amorphous Si₀.₈₈Sc₀.₁₂O₁.₃₆₃N₀.₃₈₅ by ML-DFT-HSE06 (remark: a learned potential made the glass) -> predicted gap with tail states 4.54 eV
amorphous 54.1SrO·37.8SiO₂·8.1Al₂O₃ by ML-DFT-r2SCAN (remark: a learned potential made the glass) -> predicted gap with tail states 4.11 eV
amorphous Ge₁₈Si₁₈As₂₈Te₂₉Se₇ by ML-r²SCAN+D3 (remark: a learned potential made the glass) -> predicted E_gap (excl. tail states) 1.23 eV
amorphous Sr41As26Sc19Al14 oxide by ML-DFT-r2SCAN (remark: a learned potential made the glass) -> predicted gap with tail states 3.84 eV
amorphous Si36Ge10Te54 by ML-r²SCAN+D3 (remark: a learned potential made the glass) -> predicted E_gap (excl. tail states) 1.28 eV
amorphous Se13Ge9S78 by ML-DFT-HSE06 (remark: a learned potential made the glass) -> predicted E_gap (excl. tail states) 3.08 eV
amorphous Si52La30Ta18 oxynitride with 25% N by ML-DFT-HSE06 (remark: a learned potential made the glass) -> predicted gap with tail states 4.05 eV
amorphous Si₀.₇₄Al₀.₁₇Sc₀.₀₉O₁.₆₂₈N₀.₁₆₁ by ML-DFT-r2SCAN (remark: a learned potential made the glass) -> predicted gap with tail states 3.79 eV
amorphous Y₀.₄₉Si₀.₄₇Sc₀.₀₄O₁.₁₉₈N₀.₃₅₈ by ML-DFT-HSE06 (remark: a learned potential made the glass) -> predicted gap with tail states 4.49 eV
amorphous Si₀.₈₇Sr₀.₁₃O₁.₆₂₈N₀.₁₆₁ by ML-DFT-r2SCAN (remark: a learned potential made the glass) -> predicted gap with tail states 3.82 eV
amorphous 54SiO₂·46MgO by ML-DFT-r2SCAN (remark: a learned potential made the glass) -> predicted gap with tail states 4.29 eV
amorphous Ga₆As₂₁Te₅₈Se₁₅ by ML-DFT-HSE06 (remark: a learned potential made the glass) -> predicted E_gap (excl. tail states) 1.37 eV
amorphous As7Si15Se78 by ML-r²SCAN+D3 (remark: a learned potential made the glass) -> predicted E_gap (excl. tail states) 1.85 eV
amorphous 41Al₂O₃·23Ta₂O₅·19.7SiO₂·16.4SrO by ML-DFT-HSE06 (remark: a learned potential made the glass) -> predicted gap with tail states 5.10 eV
amorphous Si49Y43Al8 oxide by ML-DFT-r2SCAN (remark: a learned potential made the glass) -> predicted gap with tail states 4.65 eV
amorphous 37.4La₂O₃·47.3SiO₂·15.3Al₂O₃ by ML-DFT-HSE06 (remark: a learned potential made the glass) -> predicted gap with tail states 5.55 eV